Machine-learning estimates, not calculations

At the ML-r2SCAN+rVV10 level, a film of rhombohedral NdAlO3(11-20) on orthorhombic Sc2S3(001) shows a work of separation of 1.01 J/m².

According to ML-r2SCAN+rVV10, a film of tetragonal Zr2Si(001) on hexagonal InGaO3(10-12) (remark: this method failed a lab check: work of separation) has a work of separation of 4.59 J/m².

According to ML-r2SCAN+rVV10, a film of cubic BN(110) on skutterudite CoSb3(110) has a work of separation of 0.9 J/m².

According to ML-r2SCAN+rVV10, the Tl(0001)–M′-fergusonite-structured YTaO4(−111) interface (remark: this method failed a lab check: a work of adhesion's change between two substrates) has a work of separation of 0.44 J/m².

According to ML-r2SCAN+rVV10, a film of pyrochlore Bi2Ru2O7(111) on cubic Li2Se(111) (remark: this method failed a lab check: work of separation) has a work of separation of 0.68 J/m².

According to ML-r2SCAN+rVV10, a film of hexagonal Pt2Si3(0001) on rhombohedral KHoS2(0001) (remark: this method failed a lab check: work of separation) has a work of separation of 0.51 J/m².

At the ML-r2SCAN+rVV10 level, R-3c LaAlO3(0001) on C2/c CaAl4O7(100) shows a work of separation of 2.02 J/m².

According to ML-r2SCAN+rVV10, a film of cementite-type Cr3C(010) on rhombohedral CaCO3(0001) (remark: this method failed a lab check: work of separation) has a work of separation of 1.54 J/m².

According to ML-r2SCAN+rVV10, Ir(111) on MoN(10−10) (δ-MoN structure) (remark: this method has passed no lab check, and failed one on pairs that react) has a work of separation of 3.05 J/m².

According to ML-r2SCAN+rVV10, the Pb(001)–zircon-structured ZrSiO4(101) interface (remark: this method failed a lab check: a work of adhesion's change between two substrates) has a work of separation of 0.76 J/m².

At the ML-r2SCAN+rVV10 level, a film of orthorhombic YF3(101) on scheelite-type SrZnF4(112) shows a work of separation of 0.95 J/m².

At the ML-r2SCAN+rVV10 level, Ba(110) on V-ended V3Si(001) (A15 structure) (remark: this method has passed no lab check, and failed one on pairs that react) shows a work of separation of 1.81 J/m².

According to ML-r2SCAN+rVV10, Cmcm YGe3(010) on Cmcm CrB(111) has a work of separation of 2.89 J/m².

At the ML-r2SCAN+rVV10 level, a film of rhombohedral KErTe2(0001) on monoclinic As2S3(010) shows a work of separation of 0.35 J/m².

At the ML-r2SCAN+rVV10 level, a film of fluorite-type NiSi2(111) on tetragonal Bi2OS2(001) (remark: this method failed a lab check: work of separation) shows a work of separation of 0.52 J/m².

According to ML-r2SCAN+rVV10, the Cu(001)–rock salt-structured NbN(110) interface (remark: this method has passed no lab check, and failed one on pairs that react) has a work of separation of 2.97 J/m².